Surrogate-model predictions for known or invented materials (not first-principles results).

Crystal	Space group	Case	Functional	Remark	Result
NaSbO3/PbHfxTi1−xO3 (x = 0.75) heterojunction, pseudomorphic on NdScO3(001)	-	-	an ML model of a dielectric-dependent hybrid with spin–orbit coupling	this method failed a lab check	Ev(first layer) - Ev(second layer) -1.5 eV
ZnPt2	C2/m, #12	-	ML-r2SCAN	-	Drude plasma frequency 5.1 eV
CaBiO2Br	Cmcm	Br vacancy	ML-HSE06	further charges may be stable	trap level Et − Ev (+/0) 3.3 eV
amorphous Ge27Sb3Se70	-	-	ML-r2SCAN with HSE06's shift	a learned potential made the glass; this method failed a lab check	estimated optical band gap Eg from the Tauc plot 1.7 eV
YInO3/NaSbO3 heterojunction, pseudomorphic on KNbO3(001)	-	-	an ML model of a dielectric-dependent hybrid with spin–orbit coupling	this method failed a lab check	Ec(second layer) - Ec(first layer) -2.8 eV
amorphous In26Te74	-	-	ML-r2SCAN+rVV10	a learned potential made the glass	modulus of elasticity 23 GPa
NbTi2HfN	P4/mmm, #123	-	ML-r2SCAN	-	Drude plasma frequency 4.2 eV
AlAs0.875Sb0.125/Al0.0625Ga0.9375As on GaAs(001)	-	-	ML-HSE06 with spin–orbit coupling	this method failed a lab check	Ev(first layer) - Ev(second layer) -0.2 eV
Hf3ScS6	C2/m, #12	(001) surface plane	ML-r2SCAN+rVV10	-	work function φ 2.7 eV
Co(0001)/YVO4(100) (zircon structure)	-	-	ML-r2SCAN+rVV10 with HSE06 band edges	-	electron Schottky barrier 0.4 eV
AlxGa1−xSb (x = 0.4375)/Al0.6875Ga0.3125As0.25Sb0.75 heterojunction, pseudomorphic on GaSb(110)	-	-	ML-HSE06 with spin–orbit coupling	this method failed a lab check	Ev(first layer) - Ev(second layer) 0.2 eV
In	I4/mmm, #139	Ru as a dilute alloying solute	ML-r2SCAN	-	dissolution energy from the elemental solute 1.3 eV
Ge(100)–ErZn12 interface	-	-	ML-r2SCAN	-	interfacial energy 0.8 J m⁻²
AlB2C	Amm2, #38	(100) surface plane	ML-r2SCAN	-	work function φ 4.1 eV
Sr5Ge3	I4/mcm, #140	(211) surface plane	ML-r2SCAN	-	work function φ 2.7 eV
amorphous Si38Zr29Al23Ti10 oxide	-	-	ML-r2SCAN+rVV10	a learned potential made the glass	modulus of elasticity 96 GPa